Estimates, from a fitted model

Columns: ML-estimated formation enthalpy [eV/atom]; ML-estimated volume modulus [GPa]
potassium indium fluoride (KInF4) | -2.90 40.5
Mg5Ga3 intermetallic | -0.17 49.7
Au17Al4 intermetallic | -0.19 143
Co3PbBr8 | -0.76 16.4
Mg3Tl2FeF11 | -3.11 64
Tb3Gd2O3F9 | -4.22 113
Yb2Pt intermetallic | -0.89 62
Te7Sn2 | -0.13 30.9